Surrogate-model predictions

According to ML-estimated r2SCAN, diffusing Ga interstitials [0] in silicon has a diffusion barrier of 1.16 eV.
According to ML-r2SCAN, interstitial P atoms, q = +1 in ZnO [P63mc] (wurtzite) has a migration enthalpy of 1.18 eV.
At the estimated HSE06 level, N on O moving with a neighbouring V_O [+3] in SiO2 [P3221] (α-quartz) shows a migration barrier of 3.24 eV.
According to ML-predicted r2SCAN, Ta in interstitial configuration, q = +2 in ZnTe (zinc-blende) has a hopping barrier for long-range diffusion of 1.56 eV.
At the ML-r2SCAN level, substitutional I on the Co sublattice diffusing with a Co vacancy in Co [P63/mmc] (hcp) shows a long-range migration barrier of 1 eV.
At the ML-predicted HSE06 level, interstitial Cr atoms [0] in ZrO2 (monoclinic) shows a diffusion barrier of 2.46 eV.
According to ML-HSE06, the Br interstitial [-1] in ZnSe (zinc-blende) has a diffusion barrier of 0.82 eV.
According to surrogate r2SCAN, Te migration by the interstitial mechanism in GaP [F-43m] (zinc-blende, charge 0) has a migration barrier of 0.96 eV.
At the ML-r2SCAN level, Re_i [+3] in HfSiO4 [I41/amd] (zircon-type) shows a long-range migration barrier of 1.31 eV.
According to ML-estimated r2SCAN, migration of interstitial zirconium in WSe2 [P63/mmc] (bulk 2H, charge +2) has a kinetic barrier to long-range diffusion of 1.72 eV.
At the ML-predicted r2SCAN level, migration of interstitial Ge in Al2O3 [R-3c] (corundum, charge +2) shows a migration barrier of 2.39 eV.
According to ML-predicted HSE06, Hf on interstitial sites, q = +2 in Sc2O3 [Ia-3] (bixbyite) has a rate-limiting migration barrier of 2.4 eV.
According to ML-predicted r2SCAN, the interstitial Ru atom in the +2 charge state in BN [P63/mmc] (hexagonal) has a hopping barrier for long-range diffusion of 0.81 eV.
According to ML-HSE06, interstitially diffusing Cd [0] in zircon, ZrSiO4 has a migration barrier of 0.27 eV.
At the estimated r2SCAN level, Co(i)^+1 in Cu2O [Pn-3m] (cuprite) shows a rate-limiting migration barrier of 0.64 eV.
At the surrogate r2SCAN level, P_N with a neighbouring V_N in rock-salt ZrN shows a long-range migration barrier of 3.86 eV.
At the ML-r2SCAN level, vacancy-mediated F_Ti (V_Ti partner) in hcp Ti shows an energy barrier for diffusion (excluding formation) of 1.19 eV.
According to ML-predicted r2SCAN, As substituting Si and migrating via a Si vacancy, q = -1 in SiC [F-43m] (3C) has a migration barrier of 3.83 eV.
At the ML-r2SCAN level, the Na_Cu–V_Cu complex in Cu [Fm-3m] (fcc) shows a diffusion barrier of 1.04 eV.
At the ML-estimated r2SCAN level, diffusing O interstitials with charge +2 in C [Fd-3m] (diamond-cubic) shows a long-range migration barrier of 3.85 eV.
According to ML-r2SCAN, antimony migration by the interstitial mechanism in AlN [P63mc] (wurtzite, charge 0) has a long-range migration barrier of 1.36 eV.
At the estimated HSE06 level, interstitially diffusing Hf, q = +2 in SnO2 (rutile) shows a migration barrier of 1.82 eV.
At the ML-r2SCAN level, interstitial Al diffusion in ZnS [F-43m] (zinc-blende, charge +3) shows a long-range migration barrier of 1.55 eV.
At the estimated r2SCAN level, Ga_N bound to a nearest-neighbour N vacancy in TaN [P-6m2] (WC-type) shows a migration enthalpy of 5.12 eV.